Estimates, from a fitted model

ML-estimated fundamental gap [eV]
KBr0.85F0.15 = 7.23
Pnma Nd1.6Bi0.4S3 = 1.63
CuNb0.85Hf0.15N2 = 1.42
AlSc3Se6 = 1.67
I-42m GeMgSe4Tl2 = 1.49
NbAg3Se4 = 2.05
W0.8Sb0.2S2 = 1.31
Cd0.8In1.26Nd0.84Ag0.1Te4 = 1.00
C2221 Br3CuRb = 1.75
Cd0.94Cu0.06S = 2.25
Be3Cs2Ge3Se14Zn4 = 2.49
FeSe0.5Ge0.5O3 = 2.50
CuInNa3O8Si2 = 2.95
LiSb0.07P0.93O2 = 5.41
Sb0.02Sc1.98Mn2S7 = 1.60
Ga0.98Be0.01Sb0.99Te0.02 = 0.72
Tl9SmSe6 = 0.72
V0.92Ta0.0184Sb0.9016O4 = 2.22
Cr0.17As0.98P0.02Se2 = 1.24
ZrNF = 3.14
Sr0.2Pb0.8Se = 0.69
Cs2Rb0.8K0.2RhF6 = 3.35
Li4.4Ga0.6TeO6 = 4.73
Zn0.83Mn0.17Ga2Se4 = 2.41